Machine-learning estimates, not calculations

Formula & Space group & System & Method & Remark & Result \\
\hline
4H-silicon carbide & P6₃mc & O on the C site adjacent to La on the C site & surrogate HSE & shallow levels aren't counted & (+/0) CTL above the VBM 2.39 eV \\
o-hafnium oxide & Pca2₁ & interstitial F atom adjacent to As on the O site & ML-predicted HSE & shallow levels aren't counted & (0/2−) CTL above the VBM 2.97 eV \\